Estimates for ideal, clean interfaces

ML-r2SCAN+rVV10 run on Ba₂ZnAs₂ (110) (Ibam) with a ZrNi₃ (101̄1) (P6₃/mmc) overlayer (remark: this method failed a lab check: work of separation) finished: work per unit area to separate the interface into two free surfaces = 1.59 J/m2
ML-r2SCAN+rVV10 run on Fd-3m LaRu2(110) on Pnma GdGaO3(100) (remark: this method failed a lab check: work of separation) finished: work per unit area to separate the interface into two free surfaces = 2.32 J/m2
ML-r2SCAN+rVV10 run on P4/nmm LaOF(101) on P63/mmc Li3P(0001) finished: work per unit area to separate the interface into two free surfaces = 1.27 J/m2
ML-r2SCAN+rVV10 run on Sr(111) on IrO2(100) (rutile structure) (remark: this method has passed no lab check, and failed one on pairs that react) finished: reversible work per unit area to separate the interface into two free surfaces = 3.93 J/m2
ML-r2SCAN+rVV10 run on P63/mmc Ru(10-10) on Pm-3m LuMg(110) finished: work per unit area to separate the interface into two free surfaces = 4.27 J/m2
ML-r2SCAN+rVV10 run on W (110) deposited on BaO (110) (remark: this method failed a lab check: a work of adhesion's change between two substrates) finished: reversible work per unit area to separate the interface into two free surfaces = 1.61 J/m2
ML-r2SCAN+rVV10 run on Pm-3m TbZn(100) on I4/mcm Co2B(211) finished: work per unit area to separate the interface into two free surfaces = 3.89 J/m2
ML-r2SCAN+rVV10 run on Sr₃SiO₅ (110) (P4/ncc) with a TiSb₂ (112) (I4/mcm) overlayer (remark: this method failed a lab check: work of separation) finished: work per unit area to separate the interface into two free surfaces = 1.31 J/m2
ML-r2SCAN+rVV10 run on P63/mmc Hf(10-11) on Pnma SrSnO3(001) (remark: this method failed a lab check: work of separation) finished: work per unit area to separate the interface into two free surfaces = 4.49 J/m2
ML-r2SCAN+rVV10 run on K (110) deposited on Nb₂C (011̄2) (remark: this method has passed no lab check, and failed one on pairs that react) finished: reversible work per unit area to separate the interface into two free surfaces = 0.83 J/m2
ML-r2SCAN+rVV10 run on P-6m2 LiPd(10-10) on C2/c BiO2(111) (remark: this method failed a lab check: work of separation) finished: work per unit area to separate the interface into two free surfaces = 3.16 J/m2
ML-r2SCAN+rVV10 run on TaO₂ (100) (P4₂/mnm) with an Ag (100) (Fm3̄m) overlayer finished: work per unit area to separate the interface into two free surfaces = 0.7 J/m2
ML-r2SCAN+rVV10 run on HfMo₂ (100) (Fd3̄m) with a TaN (101̄0) (P6̄m2) overlayer finished: work per unit area to separate the interface into two free surfaces = 3.4 J/m2
ML-r2SCAN+rVV10 run on MnTe (101̄0) (P6₃/mmc) with a LiH (100) (Fm3̄m) overlayer finished: work per unit area to separate the interface into two free surfaces = 0.31 J/m2
ML-r2SCAN+rVV10 run on Pm-3m ZrIr3(100) on I4/mcm AgAuF4(100) (remark: this method failed a lab check: work of separation) finished: work per unit area to separate the interface into two free surfaces = 4.03 J/m2
ML-r2SCAN+rVV10 run on Pm-3n Nb3Te(111) on Fm-3m CeO2(111) (remark: this method failed a lab check: work of separation) finished: work per unit area to separate the interface into two free surfaces = 2.51 J/m2